ML estimates for real and hypothetical materials:

- Ti3Nb on amorphous HfSiO4 with 2 O/nm² between them: ML-r2SCAN meta-GGA (remark: a learned potential made the glass) unrelaxed W$_{sep}$ 2.76 J m-2
- interface between Mg$_3$Co and a-HfSiO$_4$: ML-r2SCAN meta-GGA (remark: a learned potential made the glass) unrelaxed W$_{sep}$ 1.29 J m-2
- crystalline CuCo on amorphous HfO2: ML-r2SCAN meta-GGA (remark: a learned potential made the glass) unrelaxed W$_{sep}$ 1.24 J m-2
- interface between crystalline W$_3$Nb and a-ZrO$_2$: ML-r2SCAN meta-GGA (remark: a learned potential made the glass) unrelaxed W$_{sep}$ 3.30 J m-2
- Os3Ru on amorphous Al2O3: ML-r2SCAN meta-GGA (remark: a learned potential made the glass) unrelaxed W$_{sep}$ 1.69 J m-2
- interface between crystalline Hf$_3$NbN$_4$ and a-HfO$_2$, interfacial oxygen 4.5 nm⁻²: ML-r2SCAN meta-GGA (remark: a learned potential made the glass) unrelaxed W$_{sep}$ 5.35 J m-2
- Tl3Ca on amorphous SiO2: ML-r2SCAN meta-GGA (remark: a learned potential made the glass) unrelaxed W$_{sep}$ 1.02 J m-2
- interface between Sn$_3$Nb and a-Al$_2$O$_3$: ML-r2SCAN meta-GGA (remark: a learned potential made the glass) unrelaxed W$_{sep}$ 0.42 J m-2
- largely disordered LaNb on amorphous HfO2 with 7 O/nm² between them: ML-r2SCAN meta-GGA (remark: a learned potential made the glass) unrelaxed W$_{sep}$ 3.34 J m-2
- interface between GaMn and a-Al$_2$O$_3$: ML-r2SCAN meta-GGA (remark: a learned potential made the glass) unrelaxed W$_{sep}$ 0.58 J m-2
- crystalline Ti3Mg on amorphous HfSiO4 with 2 O/nm² between them: ML-r2SCAN meta-GGA (remark: a learned potential made the glass) unrelaxed W$_{sep}$ 2.80 J m-2
- Zr3Hf on amorphous SiO2: ML-r2SCAN meta-GGA (remark: a learned potential made the glass) unrelaxed W$_{sep}$ 3.17 J m-2